Estimates from a network trained on simulations for real and hypothetical materials (not first-principles results):

amorphous Hf64Ta18Al18 oxide / ML-r2SCAN meta-GGA (remark: a learned potential made the glass) / DC dielectric constant 17
amorphous Al79Ca12Si9 oxynitride with 42% N / ML-r2SCAN meta-GGA (remark: a learned potential made the glass) / DC dielectric constant 10